Approximate values from a learned model for possibly hypothetical materials (not simulated directly)

crystal & space group & method & remark & result \\
\hline
MoRe on amorphous HfO2 with 2 O/nm² between them & - & ML-r²SCAN & a learned potential made the glass & work of separation W$_{sep}$ without relaxation 3.00 J/m2 \\
TiSnB2Se6 & R-3 & ML-r²SCAN & - & ε(0) 36.2 \\
amorphous Ga$_5$Ge$_{25}$Te$_{29}$Se$_{41}$ (at.%) & - & ML-HSE06 & a learned potential made the glass & predicted band gap excluding tail states 1.69 eV \\
monoclinic AuGeTeO$_6$ & C2/c & ML-r²SCAN & - & electron band mass 2.30 m0 \\